Estimated by a model fitted to DFT

| compound | functional | remark | result |
|---|---|---|---|
| film of RhSi(110) [P213] on CsPbBr3(110) [Pm-3m] | surrogate r2SCAN+rVV10 | this method failed a lab check: work of separation | work of separation (WoS) 0.51 J/m² |
| film of Mg3Sb2(0001) [P-3m1] on GeO2(101) [P42/mnm] | surrogate r2SCAN+rVV10 | - | work of separation (WoS) 1.92 J/m² |
| Cmcm ZrSi2(001) on Fm-3m Ag(111) | surrogate r2SCAN+rVV10 | - | work of separation (WoS) 2 J/m² |
| film of Co2AlSi2(0001) [P-3m1] on Al4CO4(110) [Cmc21] | surrogate r2SCAN+rVV10 | this method failed a lab check: work of separation | work of separation (WoS) 1.01 J/m² |
| film of AlP(100) [F-43m] on BaCu2O2(001) [I41/amd] | surrogate r2SCAN+rVV10 | - | work of separation (WoS) 2.07 J/m² |
| Fm-3m Al(111) on Pna21 ZnGeN2(100) | surrogate r2SCAN+rVV10 | this method failed a lab check: work of separation | work of separation (WoS) 2.01 J/m² |
| film of LaMg3(100) [Fm-3m] on Na3AgO2(001) [Ibam] | surrogate r2SCAN+rVV10 | this method failed a lab check: work of separation | work of separation (WoS) 1.48 J/m² |
| Ca(111)/KTaO3(110) interface | surrogate r2SCAN+rVV10 | this method failed a lab check: a work of adhesion's change between two substrates | interfacial cleavage energy 1.42 J/m² |